Learned estimates of DFT results for known or invented materials (not simulated directly)

With ML-PBEsol, we obtain for NaV3Sb4 (Fmmm) a ΔH_f of -0.2 eV/atom.

Calculations on RbCl (100) (Fm-3m) on a Cu3TaSe4 (110) (P-43m) substrate with ML-r²SCAN+rVV10 with HSE06 band edges yield a valence band discontinuity ΔE_v (positive if higher in RbCl) of -2.8 eV.